crystal	symmetry	case	theory	ionization energy [eV]
Si2H2Te3	P-421c	(101) surface	ML-r2SCAN+rVV10	5.43
ordered PbZr0.4Ti0.6O3	Cmm2, no. 35	(010) face	ML-r2SCAN meta-GGA	5.67
Li3Y3Te2S4	P1	(01-1) surface	ML-r2SCAN+rVV10	5.34
Cs4KLiCl6	P-3m1, no. 164	(10-11) face	ML-r2SCAN+rVV10	5.72
Ag2SnTe2S	Cmc21	(100) surface	ML-r2SCAN+rVV10	5.19
SrBr2F4	Fddd	(110) surface	ML-r2SCAN meta-GGA	7.16
Co2Sn3S3	R32, no. 155	(01-12) face	ML-r2SCAN+rVV10	4.83
BaCdSe2	Pnma, no. 62	(211) face	ML-r2SCAN+rVV10	4.97